Estimates for ideal, clean interfaces

crystal & method & ideal work of separation [J m-2] \\
\hline
P-3m1 MgBr2(0001) on P63/mmc Al5C3N(0001) & ML-predicted r²SCAN+rVV10 & 0.27 \\